Output of a DFT surrogate for possibly hypothetical materials (not first-principles results)

cerium(001) deposited on yttrium phosphate (100) by ML-r2SCAN+rVV10 with HSE06 band edges => φBn 2.51 eV